Compound	Space group	Case	Functional	Remark	(0/1-) charge transition level above the VBM [eV]
CdZrTa₂O₈	P2, no. 3	F replacing O	ML-r2SCAN with HSE06 band edges	further charges may be stable	4.81
Sr7Ge2Bi2S13	C2	Li on Sr's site	ML-r2SCAN+rVV10 with HSE06 band edges	further charges may be stable	0.52
Y₂TiO₅	Pnma, no. 62	Al replacing Ti	ML-DFT-HSE06	further charges may be stable	1.00
Cs₃RbNa₂Bi₂	P3m1, no. 156	vacant Bi site	ML-r2SCAN with HSE06 band edges	further charges may be stable	1.06
WS2	P63/mmc	S vacancy	ML-DFT-r2SCAN	further charges may be stable	1.16
Cu2MgSiSe2S2	C2	S vacancy	ML-r2SCAN with HSE06 band edges	further charges may be stable	1.90
barium metatantalate	P3̄1m, no. 162	Ti replacing Ta	ML-DFT-HSE06	further charges may be stable	1.11
CsNa2AsO4	I-42m	As vacancy	ML-r2SCAN+rVV10 with HSE06 band edges	further charges may be stable	3.44
magnesium scandium sulfide	Imma, no. 74	N replacing S	ML-DFT-HSE06	further charges may be stable	0.26
AgBSe₂	C2/c, no. 15	Sr replacing Ag	ML-r2SCAN with HSE06 band edges	further charges may be stable	1.64
Ag₂BeSnSe₄	I4̄, no. 82	Bi replacing Sn	ML-DFT-HSE06	further charges may be stable	0.95
magnesium zirconate	I4/mcm, no. 140	native Zr interstitial	ML-r2SCAN with HSE06 band edges	further charges may be stable	4.19
KRbSi₂C₂	Pnma, no. 62	B replacing C	ML-r2SCAN with HSE06 band edges	further charges may be stable	1.16
Sc4SeS5	C2/m	N on Se's site	ML-r2SCAN with HSE06 band edges	further charges may be stable	0.10
GaAl₂BN₄	P2₁, no. 4	C replacing N	ML-DD-RSH-CAM	further charges may be stable	2.12
pentabismuth heptaoxide nitrate	P2₁/c, no. 14	C replacing Bi	ML-r2SCAN with HSE06 band edges	further charges may be stable	2.38
Be₁₃C₅N₂	R3m, no. 160	antisite N on the Be sublattice	ML-DD-RSH-CAM	further charges may be stable	1.18
Sc₂GeTe₄	C2/m, no. 12	Mg replacing Sc	ML-r2SCAN+rVV10 with HSE06 band edges	further charges may be stable	0.00
BaCu₆Ge₂S₈	Pbcm, no. 57	K replacing Ba	ML-DFT-HSE06	further charges may be stable	0.06
AgCd₂AlTe₄	I4̄2m, no. 121	N replacing Te	ML-DFT-HSE06	further charges may be stable	0.06
PbSrSeO₆	P4̄2₁m, no. 113	antisite Sr on the Se sublattice	ML-r2SCAN+rVV10 with HSE06 band edges	further charges may be stable	1.12
Li₂SiSe₃	Cc, no. 9	antisite Se on the Si sublattice	ML-r2SCAN with HSE06 band edges	further charges may be stable	1.94
CuBSe2	I-42d	Se on B's site	ML-r2SCAN with HSE06 band edges	further charges may be stable	0.96
LiSmSe₂	R3̄m, no. 166	vacant Li site	ML-r2SCAN+rVV10 with HSE06 band edges	further charges may be stable; 4f levels left out	0.12
LaBi(PO₄)₂	C2/c, no. 15	Cl replacing O	ML-r2SCAN with HSE06 band edges	further charges may be stable	4.35
germanium diselenide	Fdd2, no. 43	antisite Se on the Ge sublattice	ML-DFT-HSE06	further charges may be stable	1.79
Ba2TiS4	P21/m	Mn on Ti's site	ML-DFT-HSE06	further charges may be stable	1.53
KMgAsO4	Pna21	As vacancy	ML-r2SCAN with HSE06 band edges	further charges may be stable	3.42
CaBe₂N₂	I4/mcm, no. 140	vacant Be site	ML-r2SCAN with HSE06 band edges	further charges may be stable	1.19
AgAuO₂	P2₁/c, no. 14	N replacing O	ML-DFT-HSE06	further charges may be stable	1.28
tin telluride	R3m, no. 160	native Sn interstitial	ML-DFT-HSE06	further charges may be stable	0.40
SrZr(PO₄)₂	P1̄, no. 2	Na replacing Sr	ML-DFT-HSE06	further charges may be stable	0.76